ML estimates for known or invented materials

Compound  Symmetry  System  Functional  Remark  Result
MgAl2Se4  R-3m, No. 166  Au incorporated on the Mg sublattice (Au_Mg)  ML-r²SCAN+rVV10 with HSE06 band edges  further charges may be stable  (0/-) charge transition level above the VBM 1.10 eV
Ca6N3H2Cl  P-3m1  -  ML-HSE  -  estimated Eg 3.18 eV